Surrogate-model predictions for possibly hypothetical materials (not first-principles results):

Formula, Functional, Remark, E_c − E_F at the interface [eV]
ZrAl3/6H-SiC (0001) Schottky contact, ML-r2SCAN with HSE06 band edges, this method failed a lab check, 0.91
Pt3Si/H-terminated diamond (100) Schottky contact, ML-r2SCAN with HSE06 band edges, this method failed a lab check, 4.91
HfNi2Ga on In2AsP(001), ML-r2SCAN with HSE06 band edges, this method failed a lab check, -0.13
ErSb/GaN (10-10) Schottky contact, ML-r2SCAN with HSE06 band edges, this method failed a lab check; 4f levels left out, 0.81
ZrB12 on β-Ga2O3(001), ML-r2SCAN with HSE06 band edges, this method failed a lab check, 0.14
"Hf5Si3/Si (100) Schottky contact, with O segregated at the interface", ML-r2SCAN with HSE06 band edges, this method failed a lab check, 0.30
PdSn/AlN (0001) Schottky contact, ML-r2SCAN with HSE06 band edges, this method failed a lab check, 2.56
Cr3Si on AlGaN2(000-1), ML-r2SCAN with HSE06 band edges, this method failed a lab check, 1.57
V3Pd/4H-SiC (0001) Schottky contact, ML-r2SCAN with HSE06 band edges, this method failed a lab check, 0.97
MoNi3/AlGaSb2 (001) Schottky contact, ML-r2SCAN with HSE06 band edges, this method failed a lab check, 0.53
"PtSn/Si (110) Schottky contact, with Y segregated at the interface", ML-r2SCAN with HSE06 band edges, this method failed a lab check, 0.59
Hf3Ge2/AlN (0001) Schottky contact, ML-r2SCAN with HSE06 band edges, this method failed a lab check, 2.05
LaSn3/O-terminated diamond (110) Schottky contact, ML-r2SCAN with HSE06 band edges, this method failed a lab check, 3.88
YPb2/6H-SiC (000-1) Schottky contact, ML-r2SCAN with HSE06 band edges, this method failed a lab check, 1.86
Pt2Te3/SiGe (100) Schottky contact, ML-r2SCAN with HSE06 band edges, this method failed a lab check, 0.79
CrSi/diamond (110) Schottky contact, ML-r2SCAN with HSE06 band edges, this method failed a lab check, 4.33
YIn3/GaAs (100) Schottky contact, ML-r2SCAN with HSE06 band edges, this method failed a lab check, 0.27
V5Si3 on c-BN(110), ML-r2SCAN with HSE06 band edges, this method failed a lab check, 3.00
Zr2Si/AlAs (001) Schottky contact, ML-r2SCAN with HSE06 band edges, this method failed a lab check, 0.73
HfGe on AlGaN2(10-10), ML-r2SCAN with HSE06 band edges, this method failed a lab check, 1.47
VRh on InP(001), ML-r2SCAN with HSE06 band edges, this method failed a lab check, 0.37
LaTe/Si (100) Schottky contact, ML-r2SCAN with HSE06 band edges, this method failed a lab check, 0.39
YAg/6H-SiC (0001) Schottky contact, ML-r2SCAN with HSE06 band edges, this method failed a lab check, 1.07
Ru2P on CdTe(110), ML-r2SCAN with HSE06 band edges, this method failed a lab check, 0.20